# Neural-network predictions for real and hypothetical materials (not first-principles results)

ML-DFT-r2SCAN gives Pd3O4 (#223) an interband contribution to ε_2 at 0.75 eV of 15.6.